Approximate values from a learned model (not calculations).

When Sb2Rh5SnB2 (space group P4/mbm) is calculated with ML-DFT (r2SCAN), the DOS at EF is 0.384 per eV per atom.

We ran ML-DFT (PBEsol) on Y8Ni2GeP3Se5 (space group Pm-3) and found that its elastic modulus is 122 GPa.